1. GaTiAl4 (F-43m): ML-r2SCAN meta-GGA formation energy per atom -0.15 eV atom⁻¹
2. CaNi3O7 (R-3): ML-r²SCAN+U incompressibility 106 GPa
3. Si0.84Sr0.16O1.84 glass: ML-HSE06 hybrid DFT (remark: a learned potential made the glass) predicted electronic gap counting tail states 5.47 eV
4. C10H8CoN2O6V2 (P-1): ML-r²SCAN+rVV10 modulus of elasticity in shear 12.7 GPa
5. Rb3LiSc4Ni8O16 (P1): ML-r²SCAN+U average electron effective mass 7.1 m₀
6. Bi2CuSbSe5 (Cmc21), (110) surface: ML-r2SCAN meta-GGA E_surf 0.26 J/m2
7. interface of SrZrO3 with Ba0.5Sr0.5Zr0.75Sn0.25O3 grown on LaInO3(001): an ML model of a dielectric-dependent hybrid + SOC (remark: this method failed a lab check) band offset CBM(Ba0.5Sr0.5Zr0.75Sn0.25O3) − CBM(SrZrO3) 0.07 eV
8. MnBi2Te4 homobilayer: ML-r²SCAN+rVV10 (remark: this method failed a lab check) work of adhesion (W_ad) 0.301 J/m2
9. marcasite-type NiSb2(101)/cubic BaTe(100), lattice match 2: ML-r²SCAN+rVV10 (remark: this method failed a lab check) ideal work of separation (W_sep) 0.51 J/m2
10. Dy3Fe2Sn4 (C2/m): ML-r2SCAN meta-GGA (remark: 4f levels left out) predicted band-gap energy 0.00 eV
11. ordered Hg0.5Mg0.5Te (P-4m2), vacancy on the mercury sublattice, in the growth that favours it most: ML-r²SCAN+rVV10 with HSE06 band edges (remark: further charges may be stable) formation energy ΔE_f with the Fermi level at the center of the bandgap 1.43 eV
12. ordered LiCaGa0.5Al0.5As2(101) surface (I-42m): ML-r2SCAN meta-GGA E_vac − E_VBM 4.01 eV
13. Sb2AlLuO6(100) surface (C2/c), from the bulk band edges: ML-r²SCAN+U E_vac − E_VBM 5.78 eV
14. Mg2CdSe3 (Cc): ML-r²SCAN+rVV10 formation energy per atom -1.20 eV atom⁻¹
15. orthorhombic CaSnO3(010) contacted by cubic NiAl(110), lattice match 4: ML-r²SCAN+rVV10 with HSE06 band edges (remark: this method failed a lab check) E_c − E_F at the interface 0.84 eV
16. La2Ni3/Si(111) interface, with Sb segregated at the interface: ML-r²SCAN with HSE06 band edges (remark: this method failed a lab check) E_c − E_F at the interface 0.40 eV